Surrogate-model predictions

* ZrSi(010) [Cmcm]/LuIr2(100) [Fd-3m] interface: surrogate r2SCAN+rVV10 work of interfacial separation 4.33 J m-2
* Rh(111) [Fm-3m]/Ca4As2O(001) [I4/mmm] interface: surrogate r2SCAN+rVV10 (remark: this method failed a lab check: work of separation) work of interfacial separation 1.96 J m-2